Estimates for ideal, clean interfaces

crystal & theory & remark & result \\
\hline
Fd-3m Ti2C(110) on Pm-3m BaSnO3(110) & ML-estimated r2SCAN+rVV10 & this method failed a lab check: work of separation & work per unit area to separate the interface into two free surfaces 4.31 J m-2 \\
cubic InP(110) on an orthorhombic AlO2H(100) substrate & ML-estimated r2SCAN+rVV10 & - & work per unit area to separate the interface into two free surfaces 0.6 J m-2 \\
orthorhombic RuP2(010) on a cubic Ba2MgWO6(111) substrate & ML-estimated r2SCAN+rVV10 & - & work per unit area to separate the interface into two free surfaces 0.66 J m-2 \\
Ga(010)/rhombohedral MoB2-structured MoB2(10−14) & ML-estimated r2SCAN+rVV10 & this method has passed no lab check, and failed one on pairs that react & reversible work per unit area to separate the interface into two free surfaces 2.64 J m-2 \\
orthorhombic PtGeSe(010) on a cubic ScNiSb(100) substrate & ML-estimated r2SCAN+rVV10 & - & work per unit area to separate the interface into two free surfaces 1.91 J m-2 \\
P213 RhSi(110) on I4/mcm Zr2Ni(110) & ML-estimated r2SCAN+rVV10 & - & work per unit area to separate the interface into two free surfaces 4.16 J m-2 \\
Im-3m Li(100) on P42/n Nb3Si(100) & ML-estimated r2SCAN+rVV10 & - & work per unit area to separate the interface into two free surfaces 2.02 J m-2 \\
P4/mmm FeNi(001) on Fm-3m LaH2(111) & ML-estimated r2SCAN+rVV10 & - & work per unit area to separate the interface into two free surfaces 1.89 J m-2 \\
tetragonal Nb3Si2(100) on a hexagonal Re(0001) substrate & ML-estimated r2SCAN+rVV10 & - & work per unit area to separate the interface into two free surfaces 4.32 J m-2 \\
Bi(0001)/lithium niobate-structured LiTaO3(11−20) & ML-estimated r2SCAN+rVV10 & this method failed a lab check: a work of adhesion's change between two substrates & reversible work per unit area to separate the interface into two free surfaces 0.34 J m-2 \\
cubic Nb3Sn(111) on a cubic Cs2PbCl6(111) substrate & ML-estimated r2SCAN+rVV10 & this method failed a lab check: work of separation & work per unit area to separate the interface into two free surfaces 2.23 J m-2 \\
rhombohedral KTbS2(10-14) on an antifluorite Mg2Si(111) substrate & ML-estimated r2SCAN+rVV10 & - & work per unit area to separate the interface into two free surfaces 0.81 J m-2 \\